ML-HSE06 hybrid DFT predicts that NaAg2TcBr8 (No. 10) has a predicted band gap of 0.0 eV.
ML-HSE06 hybrid DFT predicts that P_{S} in BiRhS (No. 198) (remark: further charges may be stable) has a charge-state transition level (1−/0) referenced to the VBM of 0.0 eV.